Surrogate-model predictions

- hexagonal TaN (tantalum nitride) (space group P-6m2), I–vacancy pair moving on the N sublattice, WC-type: ML-predicted DFT-r2SCAN migration barrier 5.07 eV
- beta-Ga2O3 (space group C2/m), interstitial Ga next to interstitial Mn: estimated DFT-HSE06 binding energy (positive if they attract) (Fermi level at the conduction band's bottom) 0.56 eV
- wurtzite AlN (space group P63mc), As on N's site next to Cd on Al's site: estimated DFT-HSE06 (remark: shallow levels aren't counted) transition level above valence band (+3/+2) 0.59 eV
- 4H-silicon carbide (space group P6_3mc), complex formed by the H interstitial and a Ge substitutional on Si (H_i–Ge_Si): surrogate DFT-HSE06 binding energy (positive if they attract) (between neutral defects) 0.01 eV
- monoclinic HfO2 (hafnia) (space group P2_1/c), Y–vacancy pair moving on the Hf sublattice, monoclinic, q=-5: estimated DFT-r2SCAN migration barrier 2.75 eV
- rhombohedral YOF (yttrium oxyfluoride) (space group R-3m), vanadium hopping between interstitial positions, rhombohedral, q=+2: ML-DFT-HSE06 migration barrier 2.09 eV
- GaN (gallium nitride), complex formed by a Sr substitutional on Ga and a P substitutional on N (Sr_Ga–P_N): surrogate DFT-HSE06 binding energy (positive if they attract) (Fermi level at mid-gap) -0.47 eV
- rhombohedral perovskite LAO, complex formed by the C interstitial and a Si substitutional on Al (C_i–Si_Al): ML-estimated DFT-HSE06 (remark: shallow levels aren't counted) transition level above valence band (+1/0) 3.66 eV